Estimates, from a fitted model

ML-estimated ionization energy [eV]:
AgAsS<sub>16</sub>Cl<sub>6</sub>: 6.28
Ca0.88Sn1.12N2 (P63mc): 4.88
CH<sub>6</sub>Br<sub>0.04</sub>N<sub>0.96</sub>SnCl<sub>3</sub>: 6.69
NF3 (Cmmm): 11.59
Zn1.9Ga0.1N2: 5.44
ZrS<sub>0.2</sub>Se<sub>1.8</sub>: 6.25
Sn0.31Pb0.69I2: 6.21
H<sub>6</sub>GeCNCl<sub>3</sub>: 7.31